Machine-learning estimates, not calculations

formula	theory	remark	work of separation [J/m²]
FeB(001)/ZrIr3(100)	estimated r2SCAN+rVV10	-	5.35
Cr2AlC(0001)/rhombohedral InSe(0001)	estimated r2SCAN+rVV10	this method failed a lab check: work of separation	1.81
Ni2Ge(001)/HfSe3(10-1)	estimated r2SCAN+rVV10	this method failed a lab check: work of separation	2
NiSi(001)/Cu3Ge(100)	estimated r2SCAN+rVV10	-	2.53
LuMg(100)/VN(100)	estimated r2SCAN+rVV10	-	2.58
Fm-3m Ag(111) on I-42m Zr3GeO8(001)	estimated r2SCAN+rVV10	this method failed a lab check: work of separation	0.77
SrIn2P2(0001)/TiS2(0001)	estimated r2SCAN+rVV10	-	1.22
HoRh(100)/LiPd(0001)	estimated r2SCAN+rVV10	-	3.27